Output of a DFT surrogate for known or invented materials (not calculations):

Q: What does ML-r2SCAN+rVV10 give for platinum(001) in contact with Al-terminated Ti2AlC(0001) (remark: this method failed a lab check)?
A: The interfacial work of separation is 5.24 J m-2.

Q: What does ML-r2SCAN+rVV10 give for gallium(010) in contact with N-terminated ditantalum nitride (11−21) (remark: this method failed a lab check)?
A: The interfacial work of separation is 1.77 J m-2.